compound, symmetry, case, theory, remark, result
trigonal GeSi2As, "P-3m1, trigonal", -, ML-DFT (r2SCAN), -, r2SCAN-calculated ε_inf 10.7
GeSbBr8, P-1, -, ML-DFT (r2SCAN), -, r2SCAN-calculated ε_inf 3.90
"amorphous SiMgOxNy (Si:Mg = 83:17, O:N = 51:49)", -, -, ML-r2SCAN+rVV10, a learned potential made the glass, material density 2.80 g/cm^3
amorphous As16Nb11Se73, -, -, ML-r2SCAN+rVV10, a learned potential made the glass, material density 4.43 g/cm^3
YAl0.25In0.75O3/KTaO3 heterojunction (substrate: AgNbO3(001)), -, -, an ML model of a dielectric-dependent hybrid + SOC, this method failed a lab check, barrier height for holes going from YAl0.25In0.75O3 to KTaO3 0.22 eV
trigonal Sb4AsTe7, "P-3m1, trigonal", "Te–Sb antisite pair, charge: 0", ML-DFT (r2SCAN), -, formation energy of a pair of neighbouring anti-site defects 0.53 eV
orthorhombic CaLuAgSe3, "Pnma, orthorhombic", -, ML-r2SCAN+rVV10, -, rigidity modulus 25.6 GPa
MnPd(110)/CaGeN2(110) interface, -, -, ML-r2SCAN+rVV10 with HSE06 band edges, this method failed a lab check, n-type Schottky barrier height 2.18 eV
Pd2AlSi2, P4/mbm, (211) surface, ML-DFT (r2SCAN), -, work function φ 4.65 eV
MnScGaS4, Imma, -, ML-DFT (r2SCAN), -, predicted E_g 0.04 eV
orthorhombic CaHf3Mg3Mn16In, "Cmcm, orthorhombic", -, ML-DFT (r2SCAN), -, predicted E_g 0.00 eV
amorphous Bi80Ni20 oxynitride with 64% N, -, -, ML-r2SCAN with HSE06's shift, a learned potential made the glass; this method failed a lab check, predicted band gap energy by the Tauc method 1.86 eV
Cu(001) on Mo-ended MoC(0001) (tungsten carbide structure), -, -, ML-r2SCAN+rVV10, this method failed a lab check, W_sep 4.02 J/m2
RuAl(110) bonded to Hf-terminated orthorhombic perovskite-type SrHfO3(101), -, -, ML-r2SCAN+rVV10, this method failed a lab check, W_sep 1.62 J/m2
monoclinic Sc5Mn4Bi6As3, "Pm, monoclinic", -, ML-DFT (r2SCAN), -, enthalpy of formation -0.62 eV atom⁻¹
amorphous Al0.58Si0.42O1.71, -, -, an ML model of a learned potential, -, mass density ρ_m 2.56 g/cm^3